Surrogate-model predictions:

When BaSr2O(111) in Fd-3m is calculated with ML-DFT-r2SCAN, the adsorption energy of O by r2SCAN is -2.6 eV.
When the LiC(011)/CdO2H2(101) (P2_12_12_1) interface is calculated with ML-r²SCAN+rVV10 with HSE06 band edges, the valence offset (film less substrate) is 0.3 eV.
We ran ML-DFT-r2SCAN on Sc2Nb2C3 in R-3m and found that its shear modulus is 99 GPa.
When the BeO(0001)A/NdBO3(011) interface is calculated with ML-r²SCAN+rVV10 with HSE06 band edges (remark: 4f levels left out), the valence offset (film less substrate) is -0.6 eV.
We ran ML-r²SCAN+rVV10 on the ZrTe2/monolayer PdS2 contact and found that its unrelaxed work of separation is 0.3 J/m².
When Fe66P25Hf5B4 glass is calculated with ML-DFT-r2SCAN (remark: a learned potential made the glass; the modulus is about 15% above a fully relaxed glass's), the Young's modulus is 151 GPa.
We ran ML-DFT-r2SCAN on amorphous Fe56Co16Y24B4 (remark: a learned potential made the glass; the modulus is about 15% above a fully relaxed glass's) and found that its Young's modulus is 83 GPa.
When CoPdSc in P4/nmm is calculated with ML-DFT-r2SCAN, the bulk modulus is 133 GPa.
We ran ML-DFT-HSE06 on Sr4Li4H9Cl3 in I4/mmm and found that its predicted band gap is 3.8 eV.
When Li4Sn8P9N3O48 in Cmcm is calculated with ML-DFT-r2SCAN, the mean electron effective mass is 1.8 electron masses.
We ran ML-r²SCAN+rVV10 on amorphous Se48Ge43Te9 (remark: a learned potential made the glass) and found that its density is 4.7 g/cm³.
We ran ML-r²SCAN+D4 on GaCl3(001) in C2/m and found that its ionization potential is 8.3 eV.
We ran ML-DFT-r2SCAN on the (013) surface of Li8Mg3Zn3S10 in Pnma and found that its surface energy is 0.5 J/m².
When SrCa3Ge2PdAu3 in C2/c is calculated with ML-DFT-r2SCAN, the bulk modulus is 62 GPa.
When Co15RhPt56(001) in C2/m is calculated with ML-DFT-r2SCAN, the adsorption energy of H2O by r2SCAN is -0.6 eV.
When YHf2In4 in I4/mmm is calculated with ML-DFT-r2SCAN, the formation energy is -0.4 eV per atom.